Please note that all values here are machine-learned estimates of the indicated method's results, not actual calculations or measurements. Some random noise has been added.

Question: For Tl(0001) in contact with W2C(111) (ζ-Fe2N structure) across an interface containing a sheet density of 3.4e14 C atoms per cm² (remark: this method has passed no lab check, and failed one on pairs that react), what is the relaxed interfacial work of separation in ML-estimated r2SCAN+rVV10? Answer: about 1.5 J/m2.
In this work, the interfacial work of separation for the Ir(111)/Fe2P-type Pd2Si(11-21) boundary decorated with an amount of C equivalent to 3/4 ML (remark: not checked against measurements) at the ML-estimated r2SCAN level is 1.8 J/m².
As for WSi2(110) (molybdenum disilicide structure) coated with Pb(001), with S at a coverage of 1.58 ML at the boundary (remark: this method has passed no lab check, and failed one on pairs that react), the work of separation (relaxed separated slabs minus the joined interface, per unit area, with the impurity on its preferred side) with ML-estimated r2SCAN+rVV10 comes out at about 1.1 J/m².
The ML-estimated r2SCAN+rVV10 separation energy per unit area (after relaxation, impurity kept on the side that minimizes the energy) for a layer of CuZn(110) on a substrate of La2O3(0001) (A-type sesquioxide structure) with 1.2e15 atoms/cm² of O sandwiched between them (remark: this method failed a lab check: a work of adhesion's change between two substrates) is 1.0 J/m².
The table lists the ML-estimated r2SCAN relaxed separation work (lower of the values for leaving the impurity on the film or on the substrate) for an interface holding 1/3 ML of C between Ag(111) and IrO2(100) (rutile structure) (remark: not checked against measurements) as 0.7 J/m2.
The ML-estimated r2SCAN+rVV10 functional places the relaxed film-substrate work of separation for an overlayer of Au(001) on TiSi(110) (FeB structure) with 5.4 O atoms per square nanometre at the buried interface (remark: this method has passed no lab check, and failed one on pairs that react) at 1.5 J/m².
For a system consisting of the In(101)/TiSi(210) (FeB structure) interface with 11.0 atoms/nm² of F (remark: this method has passed no lab check, and failed one on pairs that react), the ML-estimated r2SCAN+rVV10 relaxed separation work is about 0.9 J/m2.
For the Ru(0001)/BaO-ended BaSnO3(001) (cubic perovskite structure) boundary decorated with 9.8e14 F atoms per square centimetre (remark: not checked against measurements), ML-estimated r2SCAN gives the impurity-modified work of separation as 1.27 J/m².
Checked the ML-estimated r2SCAN+rVV10 relaxed work of adhesion for Co(0001)/VB(111) (CrB structure) with 8.6 atoms of N per square nanometre between film and substrate (remark: this method has passed no lab check, and failed one on pairs that react) and got about 3.2 J/m2.
The ML-estimated r2SCAN impurity-modified work of separation for the Ta(110)/ZrO2-ended cubic perovskite-type BaZrO3(001) boundary decorated with 5.7 atoms/nm² of Cl (remark: not checked against measurements) is 0.08 J/m².
In this work, the relaxed separation work (lower of the values for leaving the impurity on the film or on the substrate) for an overlayer of W(110) on B-ended CuAl2-type Mo2B(001) with O impurities at 4.9e14 cm⁻² at the buried interface (remark: this method has passed no lab check, and failed one on pairs that react) at the ML-estimated r2SCAN+rVV10 level is 3.00 J/m2.
The table lists the ML-estimated r2SCAN+rVV10 interfacial work of separation (both surfaces relaxed, impurity retained by the one that binds it more strongly) for Rh(001) bonded to HfO2(-111) (baddeleyite structure) with F at a coverage of 1/2 ML in between (remark: this method failed a lab check: a work of adhesion's change between two substrates) as 2.10 J/m².
The ML-estimated r2SCAN work of adhesion (energy per area to part the interface into relaxed surfaces, leaving the impurity where the energy is lower) for the Ta(110)/corundum-type Al2O3(11-20) interface after the addition of Si impurities at 9.8e14 cm⁻² (remark: not checked against measurements) is about 1.0 J/m2.
We consider an interface holding Si at an areal density of 2.6 nm^-2 between Pt(001) and TiSi2(001) (C54 structure) (remark: not checked against measurements), for which the ML-estimated r2SCAN relaxed work of separation (cost per unit area of detaching the film, with the impurity on the more favourable face) is 3.8 J/m2.
ML-estimated r2SCAN puts the interfacial work of separation for a film of TiN(001) on Ta2C(01-12) (anti-CdI2 structure) with 5.9 P atoms per square nanometre at the interface (remark: not checked against measurements) at 0.50 J/m2.
At the ML-estimated r2SCAN+rVV10 level, the separation energy per unit area (after relaxation, impurity kept on the side that minimizes the energy) for Rh(111) in contact with Pt-ended PtCoO2(0001) (delafossite structure) across an interface containing a sheet density of 4.2e14 Cl atoms per cm² (remark: this method has passed no lab check, and failed one on pairs that react) is 2.1 J/m².
